Surrogate-model predictions

Ti(0001) on TiO2(110) (rutile structure) by estimated r2SCAN+rVV10 (remark: this method failed a lab check: a work of adhesion's change between two substrates) => work of separation 3.8 J/m²
Fm-3m CrN(100) on R-3m B(10-11) by estimated r2SCAN+rVV10 => work of separation 2.7 J/m²
P-3m1 HfS2(0001) on Pnma NdGaO3(110) by estimated r2SCAN+rVV10 => work of separation 0.4 J/m²
I4/mmm Rb2HgO2(001) on Fm-3m K2Te(111) by estimated r2SCAN+rVV10 => work of separation 0.3 J/m²
P42/nmc ZrO2(001) on P3221 SiO2(01-11) by estimated r2SCAN+rVV10 => work of separation 2.1 J/m²
MgAu(110) [Pm3̄m] on top of Fe₃Al(100) [Fm3̄m] by estimated r2SCAN+rVV10 => work of separation 2.4 J/m²
Cmcm YGe(111) on Fm-3m Pd(111) by estimated r2SCAN+rVV10 => work of separation 3.5 J/m²
Ta(100) [Im3̄m] on top of BaAg₂(011) [Imma] by estimated r2SCAN+rVV10 => work of separation 1.9 J/m²
I4/mcm Co2B(211) on Cmcm NbB(010) by estimated r2SCAN+rVV10 => work of separation 5.1 J/m²
Ru(101̄1) [P6₃/mmc] on top of YAg(100) [Pm3̄m] by estimated r2SCAN+rVV10 => work of separation 4 J/m²
Ni₃S₂(101̄1) [R32] on top of Sc₅Ge₃(0001) [P6₃/mcm] by estimated r2SCAN+rVV10 => work of separation 2.9 J/m²
WN(101̄0) [P6̄m2] on top of Mo₂B(001) [I4/mcm] by estimated r2SCAN+rVV10 => work of separation 3.6 J/m²
Sr₂Nb₅O₉(001) [P4/mmm] on top of Y₂C₃(100) [I4̄3d] by estimated r2SCAN+rVV10 => work of separation 1.9 J/m²
Zr₃GeO₈(103) [I4̄2m] on top of Ba₄As₂O(101) [I4/mmm] by estimated r2SCAN+rVV10 => work of separation 1.9 J/m²
Fm-3m Mg2Sn(111) on Pnma Sb2Se3(100) by estimated r2SCAN+rVV10 => work of separation 0.5 J/m²
Pm-3m YPt3(110) on I4/mmm Tb2O2Te(103) by estimated r2SCAN+rVV10 (remark: this method failed a lab check: work of separation) => work of separation 2.1 J/m²
Fm-3m Cu(100) on P213 PtAl(100) by estimated r2SCAN+rVV10 => work of separation 3.2 J/m²
Fm-3m GeTe(111) on P-3m1 BaMg2Sb2(0001) by estimated r2SCAN+rVV10 => work of separation 0.6 J/m²
Nb₄N₅(100) [I4/m] on top of Ni₂In₃(101̄0) [P3̄m1] by estimated r2SCAN+rVV10 => work of separation 1.8 J/m²
HfMo₂(100) [Fd3̄m] on top of NaCl(100) [Fm3̄m] by estimated r2SCAN+rVV10 (remark: this method failed a lab check: work of separation) => work of separation 0.9 J/m²
SrSn(111) [Cmcm] on top of SiC₂N₄(100) [Pn3̄m] by estimated r2SCAN+rVV10 (remark: this method failed a lab check: work of separation) => work of separation 0.9 J/m²
Pmn21 Cu2CdGeS4(010) on Fm-3m Ar(111) by estimated r2SCAN+rVV10 => work of separation 0.1 J/m²
MoSi₂(001) [I4/mmm] on top of Pt(111) [Fm3̄m] by estimated r2SCAN+rVV10 => work of separation 5 J/m²
Fe(100) [Im3̄m] on top of CuGaTe₂(110) [I4̄2d] by estimated r2SCAN+rVV10 (remark: this method failed a lab check: work of separation) => work of separation 2 J/m²
SrHg(110) [Pm3̄m] on top of NbPd₃(112) [I4/mmm] by estimated r2SCAN+rVV10 => work of separation 2.5 J/m²
Be(0001) [P6₃/mmc] on top of Ta₅B₆(010) [Cmmm] by estimated r2SCAN+rVV10 => work of separation 4.6 J/m²
MoB(001) [I4₁/amd] on top of Mo₂B(101) [I4/mcm] by estimated r2SCAN+rVV10 => work of separation 5.2 J/m²
Rh(100) [Fm3̄m] on top of NbIr₃(111) [Pm3̄m] by estimated r2SCAN+rVV10 => work of separation 5.3 J/m²
ZrRh₃(100) [Pm3̄m] on top of Pd₁₃Te₃(100) [Fd3̄m] by estimated r2SCAN+rVV10 => work of separation 3.9 J/m²
Fd-3m SrPd2(100) on Fm-3m Co2FeAl(100) by estimated r2SCAN+rVV10 => work of separation 3.1 J/m²
Ni₃Se₂(101̄1) [R32] on top of HoAs(100) [Fm3̄m] by estimated r2SCAN+rVV10 => work of separation 1.6 J/m²
Hf₂Ge(211) [I4/mcm] on top of Au(100) [Fm3̄m] by estimated r2SCAN+rVV10 => work of separation 3.3 J/m²